Surrogate-model predictions

| compound | system | method | remark | energy of the -5/-7 transition below the conduction band bottom [eV] |
|---|---|---|---|---|
| alpha-Al2O3 | C_Al-K_Al pair | surrogate HSE06 | shallow levels aren't counted | 0.47 |